At the ML-r²SCAN+rVV10 with HSE06 band edges level, vanadium substituting for Cu in La3Cu3Bi4 [I-43d, cubic] (remark: further charges may be stable) shows a (0/-) thermodynamic transition level above the valence band edge of 0.30 eV.

According to ML-r²SCAN+rVV10, KCuMnO2 [I-4m2, tetragonal] has a G-modulus of 22.6 GPa.